Surrogate-model predictions

estimated r²SCAN+rVV10 run on GaAs(110)/Ba2MgWO6(110) finished: work of interfacial separation = 0.74 J m-2
estimated r²SCAN+rVV10 run on ScSb(100)/V(110) finished: work of interfacial separation = 2.82 J m-2
estimated r²SCAN+rVV10 run on tetragonal MoO2(100)/Zr2Se(100) finished: work of interfacial separation = 1.54 J m-2
estimated r²SCAN+rVV10 run on O-terminated delafossite-type PtCoO2(01−11) with an Ir(001) overlayer (remark: this method has passed no lab check, and failed one on pairs that react) finished: work of separation (WoS) = 2.9 J m-2
estimated r²SCAN+rVV10 run on TaSi2(10-11)/tetragonal HfO2(100) (remark: this method failed a lab check: work of separation) finished: work of interfacial separation = 1.5 J m-2
estimated r²SCAN+rVV10 run on FeRh(110)/TaN(10-11) (P-62m) finished: work of interfacial separation = 3.37 J m-2
estimated r²SCAN+rVV10 run on Li(100)/ScNbO4(010) (remark: this method failed a lab check: work of separation) finished: work of interfacial separation = 1.26 J m-2
estimated r²SCAN+rVV10 run on Fddd TiGe2(111) on Fm-3m ScAs(100) finished: work of interfacial separation = 0.95 J m-2
estimated r²SCAN+rVV10 run on P-6m2 NbN(10-10) on P21/c Ba2Bi2O5(100) (remark: this method failed a lab check: work of separation) finished: work of interfacial separation = 1.17 J m-2
estimated r²SCAN+rVV10 run on ZnAl2Se4(100)/AlP(100) finished: work of interfacial separation = 1.2 J m-2
estimated r²SCAN+rVV10 run on HfB2(0001)/KTbS2(0001) (remark: this method failed a lab check: work of separation) finished: work of interfacial separation = 0.7 J m-2
estimated r²SCAN+rVV10 run on Ni3P(110)/AgInTe2(001) (remark: this method failed a lab check: work of separation) finished: work of interfacial separation = 1.37 J m-2
estimated r²SCAN+rVV10 run on TaP(103)/α-W(111) finished: work of interfacial separation = 3.58 J m-2
estimated r²SCAN+rVV10 run on YRh2(110)/Ca2Nb2O7(110) (remark: this method failed a lab check: work of separation) finished: work of interfacial separation = 1.34 J m-2
estimated r²SCAN+rVV10 run on Ni3Sn4(100)/CrB(021) finished: work of interfacial separation = 3.47 J m-2
estimated r²SCAN+rVV10 run on TaAs2(20-1)/Ba3SnO(111) finished: work of interfacial separation = 1.95 J m-2